CaAl₂GeN₄ (P3₁21) by ML-DFT-r2SCAN -> K0 170 GPa
K₅SnSb₃W₃O₂₀ (R3) by ML-DFT-r2SCAN -> K0 72 GPa
Hf3Ta2Zn (Cmmm) by ML-DFT-r2SCAN -> K0 132 GPa
HfTi₂NbN₄ (P4/mmm) by ML-DFT-r2SCAN -> K0 297 GPa
Na₃Re₈Ir₄O₂₄ (Ama2) by ML-DFT-r2SCAN -> K0 215 GPa
ZrNb4B9Pd4W3 (C2/m) by ML-DFT-r2SCAN -> K0 262 GPa
Mn₂ScSe₃ (C2/m) by ML-DFT-r2SCAN -> K0 67 GPa
Ga₂STe₂ (P4/nmm) by ML-r²SCAN+D4 -> K0 26.0 GPa
Ag₁₄Sn₂Se₉ (P1̄) by ML-DFT-r2SCAN -> K0 37.4 GPa
Mn₂Nb₂Rh₅Hg₃ (P4/mmm) by ML-DFT-r2SCAN -> K0 127 GPa
HfNbWB2 (P4/mbm) by ML-DFT-PBEsol -> K0 257 GPa
CeTeY (P6̄2m) by ML-DFT-r2SCAN -> K0 56 GPa